These calculated values have been blurred a little, so none is exact.

Note that the approximate HSE06 metastable trap depth Ec − Et (0/1-) for a defect pair of an In dopant on a Hf site and a S dopant on an O site in m-hafnium dioxide (remark: a level of In_Hf–S_O may be missing) is about 4.48 eV.
In this work, the energy change on moving from the main interface site to an interstitial site in the interface for the chlorine interstitial at the interface between In0.5Al0.5As and the In0.5Ga0.5As(001) substrate (1.44×10¹⁴ per cm²) at the approximate r²SCAN level is -0.02 eV.
Evaluating the E_bind (energy cost of separating the pair) for (C_Ga-Li_Ga)¹⁺ formed from C_Ga¹⁺ + Li_Ga⁰ for a defect pair of a C dopant on a Ga site and a Li dopant on a Ga site in gallium(III) nitride with approximate r²SCAN gives 1.68 eV.
In the approximate r2SCAN+rVV10 description of the WSi2(110)/1L GeSe contact, the rigid work of separation is about 1.63 J/m2.
As for S interstitial migration in rhombohedral yttrium oxide fluoride (q=-2) (remark: In r2SCAN a form with the displaced host atom further from the guest, or the host further rearranged, lies up to 0.2 eV below the lowest compact form), the migration barrier in the (0 0 1) plane with approximate HSE06 comes out at about 0.81 eV.
